Ba₅Na₆Ce₅Ag₄F₄₀ (space group P-1, No. 2) | ML-DFT (r2SCAN) | electronic dielectric constant: 2.9
amorphous Ge37Se28In20Zn15 oxide | ML-r2SCAN+rVV10 (remark: a learned potential made the glass) | material density: 4.8 g cm⁻³
AgNi(SO₄)₂ (space group P-1, No. 2) | ML-r2SCAN+U | modulus of rigidity (G): 28 GPa
Hf₂GeO₆ (space group P-31c, No. 163), (0001) face | ML-DFT (r2SCAN) | surface energy σ: 1.0 J/m2